Neural-network predictions for possibly hypothetical materials (not simulated directly).

[ML-r2SCAN+rVV10] glassy Zr0.77Si0.23O1.381N0.413 (remark: a learned potential made the glass): formation energy per atom (E_form) = -3.01 eV atom⁻¹